ML estimates:

Q: What does ML-r2SCAN give for tetragonal La$_{2}$Co$_{3}$AgAl$_{4}$ (space group P$\bar{4}$m2)?
A: The C11 is 136 GPa.

Q: What does ML-r2SCAN give for Mg3AlGaB2Ir3Pd2 (space group P4/mmm)?
A: The C11 is 332 GPa.

Q: What does ML-r2SCAN give for orthorhombic ErNiAl$_{4}$ (space group Cmcm)?
A: The C11 is 198 GPa.

Q: What does ML-r2SCAN+U give for rhombohedral Sr$_{3}$NiO$_{4}$ (space group R$\bar{3}$c)?
A: The C11 is 169 GPa.

Task: estimate the ML-r2SCAN result for monoclinic RbCr$_{5}$Se$_{8}$ (space group C2/m).
Answer: C11 91 GPa

Task: estimate the ML-r2SCAN result for monoclinic RbLiTiF$_{6}$ (space group P2$_{1}$/c).
Answer: C11 48 GPa

Task: estimate the ML-r2SCAN result for rhombohedral Ti$_{3}$VSe$_{6}$ (space group R$\bar{3}$).
Answer: C11 124 GPa

Task: estimate the ML-r2SCAN result for rhombohedral Hf$_{3}$Hg$_{2}$C$_{2}$ (space group R$\bar{3}$m).
Answer: C11 304 GPa

Task: estimate the ML-r2SCAN result for orthorhombic ScVP (space group Pnma).
Answer: C11 265 GPa

Q: What does ML-r2SCAN give for rhombohedral YbCa$_{11}$ (space group R$\bar{3}$c)?
A: The C11 is 33 GPa.

Task: estimate the ML-r2SCAN result for tetragonal Ba$_{2}$MgMo$_{4}$Sb$_{3}$ (space group P$\bar{4}$m2).
Answer: C11 130 GPa

Task: estimate the ML-r2SCAN result for orthorhombic LaMg$_{5}$Ga$_{2}$Au (space group Pmm2).
Answer: C11 93 GPa